A fitted model's guesses for materials that may not exist (not simulated directly).

ML-r2SCAN meta-GGA run on Pd₂Nb [C2/m, No. 12] finished: permittivity at 633 nm (ε1) = 6.7
ML-r2SCAN meta-GGA run on Zr₃AsC [Cmcm, No. 63] finished: permittivity at 633 nm (ε1) = 1.9
ML-r2SCAN meta-GGA run on AuPd₃CuIn₃Cd [I4/m, No. 87] finished: permittivity at 633 nm (ε1) = -10.2
ML-r2SCAN meta-GGA run on CdAuCa [P1̄, No. 2] finished: permittivity at 633 nm (ε1) = -9.9
ML-r2SCAN meta-GGA run on Rh₆Pt₅Sn₄Sc₁₈ [Pmn2₁, No. 31] finished: permittivity at 633 nm (ε1) = 1.8
ML-r2SCAN meta-GGA run on Rh3V4Ge2 [P-62m] finished: permittivity at 633 nm (ε1) = 4.1
ML-r2SCAN meta-GGA run on MnFeHfN3 [Pnma] finished: permittivity at 633 nm (ε1) = 7.0
ML-r2SCAN meta-GGA run on Sc5ZnCr6O26 [P-3] finished: permittivity at 633 nm (ε1) = 6.5
ML-r2SCAN meta-GGA run on Ni5AgZn6 [Cmmm] finished: permittivity at 633 nm (ε1) = -7.3
ML-r2SCAN meta-GGA run on Ga₆Ta₃Sc₄Hf₃F [Amm2, No. 38] finished: permittivity at 633 nm (ε1) = 3.0
ML-r2SCAN meta-GGA run on Ni₃Ge [Pm3̄m, No. 221] finished: permittivity at 633 nm (ε1) = -17.4
ML-r2SCAN meta-GGA run on Sn₃InMg [Ama2, No. 40] finished: permittivity at 633 nm (ε1) = -5.3
ML-r2SCAN meta-GGA run on La3MnGa9Fe4Co3 [P3m1] finished: permittivity at 633 nm (ε1) = 0.4
ML-r2SCAN meta-GGA run on GaIr₂Y₃ [P4/mmm, No. 123] finished: permittivity at 633 nm (ε1) = -5.5
ML-r2SCAN meta-GGA run on LaAuAg₄ [Cmmm, No. 65] finished: permittivity at 633 nm (ε1) = -9.1
ML-r2SCAN meta-GGA run on GaAu₃Y₂ [Pmm2, No. 25] finished: permittivity at 633 nm (ε1) = -6.1
ML-r2SCAN meta-GGA run on PdCr2O4 [Fd-3m] finished: permittivity at 633 nm (ε1) = 5.1
ML-r2SCAN meta-GGA run on AlNi₃La₃ [Cmcm, No. 63] finished: permittivity at 633 nm (ε1) = -4.1
ML-r2SCAN meta-GGA run on Nb6RhZn [Pm-3] finished: permittivity at 633 nm (ε1) = -11.9
ML-r2SCAN meta-GGA run on Ga₂Ni₂Y [I4/mmm, No. 139] finished: permittivity at 633 nm (ε1) = -6.1
ML-r2SCAN meta-GGA run on Ca2RhIrSn4 [Amm2] finished: permittivity at 633 nm (ε1) = 2.5
ML-r2SCAN meta-GGA run on PaPtGa [F-43m] finished: permittivity at 633 nm (ε1) = 4.5
ML-r2SCAN meta-GGA run on Ni₉MoY₂ [P4/mmm, No. 123] finished: permittivity at 633 nm (ε1) = 2.0
ML-r2SCAN meta-GGA run on CuNbMnPSe₆ [Pnma, No. 62] finished: permittivity at 633 nm (ε1) = 8.3